- amorphous zirconium zinc magnesium oxide (Zr0.74Zn0.15Mg0.11O1.74): ML-r²SCAN+rVV10 (remark: a learned potential made the glass) Young's modulus 134 GPa
- Mg2SiSe4(110) in I-4, No. 82: ML-DFT (r2SCAN) valence band maximum below the vacuum level 6.11 eV
- interface of SrHfO3 with KNb0.25Ta0.75O3, pseudomorphic on LaAl0.25Sc0.75O3(001): an ML model of a dielectric-dependent hybrid+SOC (remark: this method failed a lab check) valence band offset (first layer relative to the second layer) -0.31 eV
- C11H14Ag2I3InSe2 in P-1: ML-r²SCAN+rVV10 shear modulus 5.3 GPa
- amorphous Sb21Sn79: ML-r²SCAN+rVV10 (remark: a learned potential made the glass) ρ 6.08 g/cm³
- Ba3Mo2O9 in C2/c, No. 15: ML-hybrid DFT (HSE06) high-frequency dielectric constant ε∞ 4.18
- trigonal HfSe2 (0001)/orthorhombic PbZrO3 (100) stack: ML-r²SCAN+rVV10 with HSE06 band edges valence band offset (film relative to the substrate) -0.03 eV
- cubic CaF2 (110)/tetragonal Cu2ZnSiTe4 (110) stack: ML-r²SCAN+rVV10 with HSE06 band edges valence band offset (film relative to the substrate) -5.04 eV
- IrSn2 on Ge(111): ML-r²SCAN with HSE06 band edges (remark: this method failed a lab check) Ec − EF at the interface 0.70 eV
- Ta2Ga3Ag3Se5S6 in C2/m: ML-DFT (r2SCAN) clamped-ion permittivity ε∞ computed with the r2SCAN functional 7.35
- YCo(CN)6 in P6_3/mmc, No. 194: ML-DFT (r2SCAN) (remark: without LO-TO splitting) highest phonon wavenumber at q = 0 (without LO–TO splitting) 2307 1/cm
- Rb2PbTe2 in P-1, No. 2: ML-r²SCAN+rVV10 bulk modulus B0 13.4 GPa